Estimated by a model fitted to DFT

At the estimated HSE06 level, substitutional Fe on the Al site paired with As at a site normally held by N at nearest-neighbour distance in wurtzite AlN [P63mc] shows a binding energy associated with As_N(+2) + Fe_Al(+1) → As_N–Fe_Al(+3) of 1.21 eV.
According to ML-HSE06, Si on Zn's site next to interstitial O in crystalline InGaZnO4, with Ga and Zn ordered in rows has an association energy for Si_Zn(+2) + O_i(-2) → Si_Zn–O_i(0) of 2.06 eV.
At the surrogate HSE06 level, O on Ge's site next to Sn on Ge's site in Ge-I shows a binding energy of the complex formed via O_Ge(+2) + Sn_Ge(0) → O_Ge–Sn_Ge(+2) of 0.54 eV.
According to ML-HSE06, the Se_O substitutional defect immediately neighbouring Zr substituting for Si in α-quartz SiO2 has a binding energy (attraction positive) for Se_O(+2) + Zr_Si(0) → Se_O–Zr_Si(+2) of 1.89 eV.